Estimated by a model fitted to DFT

* monoclinic HfO2, complex of Ti replacing a Hf atom and interstitial K: surrogate HSE06 energy gain upon Ti_Hf(-1) + K_i(+1) → Ti_Hf–K_i(0) 0.77 eV